Calculated results with some random noise added

approximate HSE06 predicts that the Ti_Hf-N_i associate in monoclinic HfO2 (P21/c) (remark: Ti_Hf–N_i can rearrange into a lower defect; N_i can rearrange into a lower defect) has an E_b for neutral defects (positive = bound) of 0.57 eV.
approximate HSE06 predicts that the S_N-N_i associate in wurtzite GaN (P63mc) (remark: S_N–N_i(+4) has rearranged away from the named sites; S_N–N_i(+4) may not be converged; the host may rearrange around S_N–N_i(+2)) has a (+2/+4) CTL above the VBM of 0.06 eV.
approximate HSE06 predicts that the Ca_Al-Y_Al associate in wurtzite AlN (P63mc) has a (0/+1) CTL above the VBM of 0.8 eV.
approximate HSE06 predicts that the Cl_O-Sr_Zr associate in monoclinic ZrO2 (P21/c) has a (-2/-1) CTL below the CBM of -0.1 eV.